K₂CaCrRe₂B₉P₁₅ (Cm), temperature: 300; ML-DFT (r2SCAN); Tr(κL)/3 of the isotopically pure material at 300 K (BTE, r2SCAN functional): 20.3 W/m·K
melt-quenched amorphous La₀.₆Sn₀.₂₄Lu₀.₁₆O₁.₆₂; ML-DFT (r2SCAN) (remark: a learned potential made the glass); total dielectric constant (electronic + ionic): 20.9
orthorhombic RuSb₂(101) on top of tetragonal HgI₂(001); ML-r²SCAN+rVV10 (remark: this method failed a lab check); work per unit area to separate the interface into two free surfaces: 0.53 J m⁻²
PaSiBr (R-3m); ML-hybrid DFT (HSE06); estimated band gap: 0.05 eV
largely disordered PbW gate electrode on amorphous Al₂O₃, interfacial oxygen 2 nm⁻²; ML-DFT (r2SCAN) (remark: a learned potential made the glass; this method failed a lab check); metal gate effective work function: 4.28 eV
Fe(110) coating on Nb₂C(011̄1); ML-r²SCAN+rVV10 (remark: this method failed a lab check); reversible work per unit area to separate the interface into two free surfaces: 4.09 J m⁻²
Re(0001) on TaSi2(10−11) (C40 structure); ML-r²SCAN+rVV10 (remark: this method failed a lab check); reversible work per unit area to separate the interface into two free surfaces: 4.37 J m⁻²
LuNiGa₄ (0 1 0) (Cmcm); ML-DFT (r2SCAN); E_surf: 1.17 J m⁻²
La4Sr3O9 (Pnma); ML-r²SCAN0; optical dielectric constant: 3.49
Si₅O₄N₄ (Pmc2₁); ML-DFT (r2SCAN); effective mass (holes): 2.38 m_0
YCrPt₆ (P4/mmm); ML-DFT (r2SCAN); formation energy per atom: -0.67 eV per atom
LaY2GaO6 (Cm), at 300 K; ML-DFT (r2SCAN); isotopically pure κph: 4.6 W/m·K